Task: estimate the ML-DFT (r2SCAN) result for the La2ZrO5 (10-1) surface (C2) (from the bulk band edges).
Answer: VBM depth below vacuum 5.4 eV

Task: estimate the ML-DFT (r2SCAN) result for the (010) surface of BaPoF6 (Fdd2) (from the bulk band edges).
Answer: VBM depth below vacuum 8.5 eV

Task: estimate the ML-hybrid DFT (HSE06) result for the C6H9IS3 (11-2) surface (P-1) (from the bulk band edges).
Answer: VBM depth below vacuum 5.8 eV

Task: estimate the ML-hybrid DFT (HSE06) result for the TlNpO4 (102) surface (P2_1/c) (from the bulk band edges).
Answer: VBM depth below vacuum 6.9 eV

Q: What does ML-DFT (r2SCAN) give for the GaSbWO7 (010) surface (Pbcn) (from the bulk band edges)?
A: The VBM depth below vacuum is 8.5 eV.

Q: What does ML-DFT (r2SCAN) give for the Ba3GeO (011) surface (Imma) (from the bulk band edges)?
A: The VBM depth below vacuum is 2.4 eV.

Q: What does ML-hybrid DFT (HSE06) give for the Bi2S3 (100) surface (C2/c) (from the bulk band edges)?
A: The VBM depth below vacuum is 5.9 eV.

Task: estimate the ML-hybrid DFT (HSE06) result for the SrV2F12 (111) surface (C2) (from the bulk band edges).
Answer: VBM depth below vacuum 11.5 eV